{"compound": "GaN(10-10) contacted by ZrIr3", "method": "ML-r2SCAN with HSE06 band edges", "remark": "this method failed a lab check", "φ_Bn [eV]": 1.20}
{"compound": "Ca1 Ge1 Pb2 Se4(112) surface", "space_group": "I4/mmm", "system": "from the bulk band edges", "method": "ML-r2SCAN+rVV10", "IP [eV]": 4.03}
{"compound": "lanthanum aluminum silicon lead oxide glass (Al/(La+Al+Si+Pb) = 0.21, Si/(La+Al+Si+Pb) = 0.08, Pb/(La+Al+Si+Pb) = 0.05)", "method": "ML-r²SCAN", "remark": "a learned potential made the glass", "static dielectric constant": 21.0}
{"compound": "F1 O6 Se1 Tc1", "space_group": "P21/c", "method": "ML-r2SCAN+rVV10", "ΔE_f [eV atom⁻¹]": -1.19}